ML estimates for known or invented materials (not calculations).

Calculations on a TlICl4(0 0 1) slab in No. 140 with ML-DFT (r2SCAN) yield an ionization potential of 7.06 eV.
With ML-r²SCAN+rVV10, we obtain for an Ag3Sn(001)/silver(111) stack, coincidence cell 2 (remark: this method failed a lab check) a work of separation of 1.85 J/m².
Calculations on the a-Hf0.9Be0.1O1.9/single-layer tungsten diselenide interface with ML-r²SCAN with hybrid band edges (remark: a learned potential made the glass; this method failed a lab check) yield an electron barrier of 1.60 eV.
Calculations on a CuZr2As3(0 0 1) slab in No. 115 with ML-RPBE yield an adsorption energy of N by RPBE of 0.46 eV.
Calculations on ordered Mg2Sc0.6In0.4N in No. 38 with ML-DFT-PBEsol yield a resistivity at 300 K of 17.3 μΩ cm.
Calculations on a-Se-Si-Ge (17 at.% Si and 16 at.% Ge, balance Se) with ML-r²SCAN+D3 (remark: a learned potential made the glass) yield a formation energy of -0.28 eV/atom.
With ML-DFT (r2SCAN), we obtain for Sc3Cu on amorphous ZrO2 (remark: a learned potential made the glass; this method failed a lab check) an effective work function of 3.60 eV.
With ML-r²SCAN+rVV10, we obtain for C14H12NiN8S2 in P-1 a bulk modulus of 15.5 GPa.
With ML-DFT (r2SCAN), we obtain for a stack with a mixed oxide of indium (50%) and niobium (50%) between amorphous SiO2 and amorphous HfO2 (remark: a learned potential made the glass; this method failed a lab check; the HfO2 is largely crystalline) a threshold shift of -0.139 V.
With ML-DFT (r2SCAN), we obtain for Ag4KCsTe2Se in No. 129 a shear modulus of 12.1 GPa.
With ML-DFT (r2SCAN), we obtain for the CaMg/a-HfO2 interface (remark: a learned potential made the glass; this method failed a lab check) an effective work function of 3.22 eV.
With ML-r²SCAN+rVV10, we obtain for a-Se-Si-Sb (31 at.% Si and 14 at.% Sb, balance Se) (remark: a learned potential made the glass) a density of 3.73 g/cm³.
Calculations on Rh4Pt3Cu2Al3Nb42Ta2 in No. 156 with ML-DFT (r2SCAN) yield a plasma frequency of 2.61 eV.
Calculations on Na3Sr3GaAs4 in P63mc with ML-r²SCAN+rVV10 yield a shear modulus of 23.3 GPa.
With ML-DFT (r2SCAN), we obtain for PtZnRh2 in No. 225 a bulk modulus of 231 GPa.
Calculations on MnZr2SnO6 in R3 with ML-hybrid DFT (HSE06) yield an estimated band gap of 3.48 eV.